Surrogate-model predictions for materials that may not exist (not calculations).

In0.125Ga0.875As/Al0.75Ga0.25As0.8125P0.1875 on GaAs(001) by ML-HSE06 + spin-orbit coupling (remark: this method failed a lab check) → valence band step from the second layer to the first layer 0.56 eV
YGaZnTl (P-1) by ML-r²SCAN → compression modulus 66 GPa